Estimated by a model fitted to DFT

At the estimated r2SCAN+rVV10 level, Pnma Ir2Si(100) on Pm-3m HoHg(110) shows an interfacial work of separation of 3.74 J/m^2.